Machine-learning estimates, not calculations

Task: estimate the surrogate HSE06 result for the first-neighbour pair formed by a single Ni atom replacing Al and a single Cl interstitial in theta-Al2O3 (remark: shallow levels aren't counted).
Answer: energy of the +1/0 transition above the valence band top 1.12 eV

Task: estimate the estimated HSE06 result for interstitial Ru atoms [0] in SiC [F-43m] (3C).
Answer: hopping barrier for long-range diffusion 2.31 eV

Q: What does estimated HSE06 give for the B_C-Cu_i pair in cubic diamond (C)?
A: The binding energy (attraction positive) for B_C(-1) + Cu_i(+1) → B_C–Cu_i(0) is 1.64 eV.

Task: estimate the ML-predicted HSE06 result for a lutetium atom occupying a hafnium site next to a Be_i interstitial in polar orthorhombic HfO2 (remark: shallow levels aren't counted).
Answer: +2/+1 ionization level above the VBM 0.29 eV

Q: What does surrogate r2SCAN give for the +4 state of Mo interstitial in AlAs [F-43m] (zinc-blende)?
A: The hopping barrier for long-range diffusion is 1.91 eV.

Task: estimate the ML-HSE06 result for a chromium atom occupying a silicon site paired with interstitial chromium in diamond cubic Si.
Answer: reaction energy gain for Cr_Si(0) + Cr_i(0) → Cr_Si–Cr_i(0) 0.81 eV

Q: What does ML-estimated HSE06 give for the Fe_B-Se_N pair in BN [F-43m] (remark: shallow levels aren't counted)?
A: The position of the +1/0 level above the VBM is 2.78 eV.

Q: What does ML-estimated HSE06 give for the Fe_Hf-Li_Hf pair in Hf0.5Zr0.5O2 in hafnia's polar orthorhombic form, with Hf and Zr in alternate (001) planes (remark: shallow levels aren't counted)?
A: The transition level above valence band (+1/0) is 0.75 eV.